Estimates, from a fitted model

RbMg2Al4BiTe10 (RT): ML-estimated band gap = 1.01 electron volts
In what follows, the ML-estimated band gap of Cd0.3Hg2.7AsSe4I is taken as 2.02 electron-volts.
Under ambient conditions, Zn0.57Mg0.43O has an ML-estimated elastic stiffness c_44 of 51 GPa.
The reference value for the ML-estimated thermionic work function of BAs0.75P0.25 is 4.68 eV.
The material of interest, CaMn(VO4)(OH), has an ML-estimated isotropic shear modulus of 41 gigapascals.
Recall: the ML-estimated mean atomic volume of Lu6P2W is 22 Å³.
For LaAu4: ML-estimated volume per atom ≈ 21.0 Å³/atom
Worth remembering: Cs2NaCl3 has an ML-estimated electron effective mass of 0.44 m₀.
The room-temperature ML-estimated volume modulus for LaAu0.8217Pt0.0913Sb2 is approximately 71 GPa.
Yes — the room-temperature ML-estimated Debye characteristic temperature of TaSiO is 450 K.
ZnHF's ML-estimated band gap is 5.32 eV.
Property summary for Sr2TeO4: ML-estimated formation enthalpy, -2.5 eV/atom.
Hi all, just a reminder that the ML-estimated cell parameter c of tetragonal KCo2P2 (#139) is 12.9 Å.
Recall that the ML-estimated formation energy of Eu2Hf2O7 is -3.66 eV per atom.
The ML-estimated Debye temperature of NbAlIr2, for what it's worth, is 320 K.
Ti0.82Sn0.2S2; ML-estimated band gap; 0.14 electron-volts